ML-HSE06 hybrid DFT gives a Li interstitial defect in TiO2 (titanium dioxide) (P21/c, monoclinic) (remark: further charges may be stable) a (0/+1) donor level above the valence band of 3.4 eV. an ML model of a learned potential gives amorphous Ge16Ga10Te39Se35 a ρ of 4.9 g/cm³.